Machine-learning estimates, not calculations

| crystal | functional | remark | work of separation [J/m²] |
|---|---|---|---|
| cubic InTe(111) deposited on hexagonal Si₃N₄(101̄0) | ML-estimated r²SCAN+rVV10 | this method failed a lab check: work of separation | 1.61 |
| hexagonal Li₃As(101̄0) deposited on rhombohedral KDyS₂(101̄4) | ML-estimated r²SCAN+rVV10 | - | 0.61 |
| Pm-3m SmRh(110) on P-3m1 Ba5Nb4O15(0001) | ML-estimated r²SCAN+rVV10 | this method failed a lab check: work of separation | 1.5 |
| tetragonal BaMoO₄(101) deposited on TiO₂(101) [P4₂/mnm] | ML-estimated r²SCAN+rVV10 | - | 0.71 |
| cubic Ni(100) deposited on cubic TiN(100) | ML-estimated r²SCAN+rVV10 | - | 2.6 |
| Y(0001) on top of Hf-terminated SrHfO₃(101) (orthorhombic perovskite structure) | ML-estimated r²SCAN+rVV10 | this method failed a lab check: a work of adhesion's change between two substrates | 1.79 |
| Re(0001) on top of ZrO₂(110) (polar orthorhombic hafnia structure) | ML-estimated r²SCAN+rVV10 | this method failed a lab check: a work of adhesion's change between two substrates | 1.89 |
| tetragonal TaNi₂(001) deposited on tetragonal Cu₂HgSiTe₄(103) | ML-estimated r²SCAN+rVV10 | this method failed a lab check: work of separation | 2.74 |
| hexagonal Cr₂AlC(0001) deposited on cubic CuI(110) | ML-estimated r²SCAN+rVV10 | this method failed a lab check: work of separation | 1.68 |
| tetragonal Mo₂N(001) deposited on hexagonal KSnAs(101̄0) | ML-estimated r²SCAN+rVV10 | this method failed a lab check: work of separation | 1.51 |
| orthorhombic Zr₃AlN(001) deposited on rhombohedral CuAlO₂(011̄2) | ML-estimated r²SCAN+rVV10 | this method failed a lab check: work of separation | 2.19 |
| hexagonal WC(101̄0) deposited on cubic BaSnO₃(110) | ML-estimated r²SCAN+rVV10 | this method failed a lab check: work of separation | 1.9 |